Machine-learning estimates, not calculations

ML-r²SCAN+rVV10 gives P63/mcm Hf5Si3(0001) on Fm-3m Mg2Si(111) (remark: this method failed a lab check: work of separation) an ideal work of separation of 2.8 J/m².
ML-r²SCAN+rVV10 gives the tetragonal SrGa4 (101)/cubic aluminum (110) interface an ideal work of separation of 1.5 J/m².
ML-r²SCAN+rVV10 gives the cubic LaMg3 (111)/cubic molybdenum (100) interface an ideal work of separation of 3 J/m².
ML-r²SCAN+rVV10 gives I4/mcm Hf2Ge(211) on Pm-3m BaNbO3(100) an ideal work of separation of 2.1 J/m².